Predictions of a model fitted to DFT.

With ML-r2SCAN+rVV10 with HSE06 band edges, we obtain for Pmmn Cu3Al(100) on I4/m Ba2CaWO6(101) (remark: this method failed a lab check) an n-type Schottky barrier height of 1.42 eV.

Calculations on the Au(111)/Ca2Ta2O7(110) contact with ML-r2SCAN+rVV10 with HSE06 band edges (remark: this method failed a lab check) yield an n-type Schottky barrier height of 2.21 eV.

With ML-r2SCAN+rVV10 with HSE06 band edges, we obtain for the Ti2GaC(0001)/CaTiSiO5(100) contact (remark: this method failed a lab check) an n-type Schottky barrier height of 0.37 eV.

With ML-r2SCAN+rVV10 with HSE06 band edges, we obtain for the Rh(111)/BaNiO3(10-10) contact (remark: this method failed a lab check) an n-type Schottky barrier height of 0.60 eV.

With ML-r2SCAN+rVV10 with HSE06 band edges, we obtain for the LuMg(100)/BeTe(110) contact (remark: this method failed a lab check) an n-type Schottky barrier height of 1.04 eV.

With ML-r2SCAN+rVV10 with HSE06 band edges, we obtain for the Ir(111)/V2O5(001) contact (remark: this method failed a lab check) an n-type Schottky barrier height of 0.29 eV.

With ML-r2SCAN+rVV10 with HSE06 band edges, we obtain for P-31c Ti3O(10-11) on Cmcm Sr2Ta2O7(010) (remark: this method failed a lab check) an n-type Schottky barrier height of -0.05 eV.

Calculations on P63/mmc Re(0001) on P21/c GeS2(001) with ML-r2SCAN+rVV10 with HSE06 band edges (remark: this method failed a lab check) yield an n-type Schottky barrier height of 1.65 eV.